Surrogate-model predictions

Calculations on Ti3AlC(110)/ThCl4(001) with surrogate r2SCAN+rVV10 (remark: this method failed a lab check: work of separation) yield a work of separation per unit area of 1.62 J/m2.
Calculations on Co2Al9(001)/SiC(110) [F-43m] with surrogate r2SCAN+rVV10 (remark: this method failed a lab check: work of separation) yield a work of separation per unit area of 3.26 J/m2.